Machine-learning estimates, not calculations

* wurtzite AlN (P63mc), Na on Al's site next to interstitial N: ML-predicted HSE06 binding energy in the neutral charge state 3.25 eV
* orthorhombic Si2N2O, nearest-neighbour pair of the O_N substitutional defect and the O vacancy: ML-HSE06 (remark: shallow levels aren't counted) energy of the -1/-2 transition below the conduction band bottom 0.55 eV
* HfO2 (Pca21), I(O) diffusing via V(O) carrying total charge -1, polar orthorhombic: ML-predicted r2SCAN diffusion barrier 3.31 eV
* cubic CeO2, nearest-neighbour configuration of substitutional As on the Ce site and Ba on the Ce sublattice: ML-estimated HSE06 (remark: shallow levels aren't counted) distance of the -1/-3 level below the conduction band 0.62 eV
* La2O3, substitutional K on the La sublattice diffusing with a La vacancy with charge -5, hexagonal: ML-HSE06 kinetic barrier to long-range diffusion 1.85 eV
* BN, Co_int in charge state 0, hexagonal: surrogate HSE06 long-range migration barrier 0.09 eV
* α-quartz SiO2, nearest-neighbour configuration of Se substituting for O and substitutional N on the O site: ML-estimated HSE06 charge-neutral pair binding energy 0.36 eV
* GeO2, Ga_int, q = +1, rutile: surrogate HSE06 migration barrier 0.65 eV
* monoclinic ZrO2, nearest-neighbor pair of substitutional W on the Zr sublattice and Mg on the Zr site: ML-HSE06 (remark: shallow levels aren't counted) transition level for -2/-3 relative to the VBM 5.16 eV
* hafnon, HfSiO4, complex of a silicon vacancy and a nickel interstitial: surrogate HSE06 (remark: shallow levels aren't counted) ε(0/-1) − E_V 2.88 eV
* α-Al2O3, nearest-neighbor pair of Li replacing an Al atom and C replacing an O atom: ML-estimated HSE06 (remark: shallow levels aren't counted) +6/+5 charge-state transition energy above the VBM 0.05 eV
* rock-salt MgO, Sb_Mg-Ti_Mg pair: ML-HSE06 energy lowering upon pairing, Sb_Mg(+1) + Ti_Mg(+2) → Sb_Mg–Ti_Mg(+3) -0.58 eV